Rough figures, taken from calculations and perturbed at random

Crystal & Symmetry & Case & Functional & Remark & Result \\
\hline
zinc-blende InP & - & complex of P substituting for In and Se occupying one P site at nearest-neighbour separation & approximate HSE06 & - & binding energy (positive if they attract) (Fermi level at the conduction band's bottom) 0.85 eV \\
corundum (Al2O3) & - & nearest-neighbour pair of the Al vacancy and the Zn-on-Al substitution & approximate HSE06 & Zn_Al–v_Al(+2) can rearrange into a lower defect; Zn_Al–v_Al(+1) can rearrange into a lower defect; Zn_Al–v_Al can rearrange into a lower defect & ε(+2/+1) referenced to the valence band edge 0.12 eV \\
monoclinic HfO2 & - & Al on Hf's site next to Si on Hf's site & approximate HSE06 & - & transition level above valence band (0/-1) 1.13 eV \\
β-Ga2O3 & C2/m & Fe on the Ga sublattice immediately neighbouring the Ca_Ga substitutional defect & approximate HSE06 & - & binding energy evaluated at mid-gap -0.42 eV \\
diamond cubic Si & Fd-3m & Sb on Si's site next to interstitial Cl & approximate HSE06 & Sb_Si–Cl_i(+2) is lower with its parts further apart & pair binding energy for a Fermi level at mid-gap -0.73 eV \\
HfSiO4 & I41/amd & complex of Al replacing a Si atom and Si at a Hf site & approximate HSE06 & Al_Si–Si_Hf(+1) can rearrange into a lower defect; Al_Si–Si_Hf can rearrange into a lower defect; the host may rearrange around Al_Si–Si_Hf(+1) & energy released by the reaction Al_Si(0) + Si_Hf(+1) → Al_Si–Si_Hf(+1) 0.8 eV \\
HfZrO4 & Pc & nearest-neighbor pair of a Hf vacancy and Ta on the Hf site, an ordered alloy & approximate HSE06 & Ta_Hf–v_Hf(-4) may not be converged; Ta_Hf–v_Hf(-5) may not be converged & ε(-4/-5) above the valence band maximum 5.63 eV \\